Compound, Space group, System, Method, Remark, Result
interface between NiAl(110) and NaTaO₃(120) (orthorhombic perovskite structure), -, -, ML-r²SCAN+rVV10, this method failed a lab check, W_sep 0.80 J m-2
Cs5Sr3AgSe2Br6, Cc, -, ML-r²SCAN+rVV10, -, static dielectric constant ε_0 7.6
Li₂Hf₂Zr₁₅ZnIn₄, Pmmm, -, ML-r2SCAN meta-GGA, -, predicted band gap E_g 0.00 eV
rock-salt uranium(III) nitride, -, -, ML-GGA-PBEsol, -, shear modulus 90 GPa
Ag₂CdSiSe₃S, Cm, point defect N_Se, ML-r²SCAN+rVV10 with HSE06 band edges, further charges may be stable, trap level E_t − E_v (0/-1) 0.26 eV
K₃Au₃As₂, Amm2, "neutral point defect Va_As, As-rich", ML-r²SCAN+rVV10, -, formation energy 2.36 eV
Cu₂OBr₂, Fddd, "neutral point defect Va_Cu, Cu-rich", ML-r2SCAN meta-GGA, -, formation energy 2.04 eV
Ag₂PoBr₄(100) surface, P4/mmm, -, ML-r²SCAN+rVV10, -, E_surf 0.23 J m-2
film of La₃Cd on ZrO₂, -, -, ML-r2SCAN meta-GGA, a learned potential made the glass; this method failed a lab check, eWF 3.58 eV
FePaC₂, R3̄m, -, ML-r2SCAN meta-GGA, -, predicted band gap E_g 0.00 eV
fcc gold, -, Ni at infinite dilution, ML-r2SCAN meta-GGA, -, dissolution energy from the elemental solute 0.54 eV
hexagonal NbN(101̄0) deposited on hexagonal MoSe₂(0001), -, -, ML-r²SCAN+rVV10, this method failed a lab check, W_sep 0.42 J m-2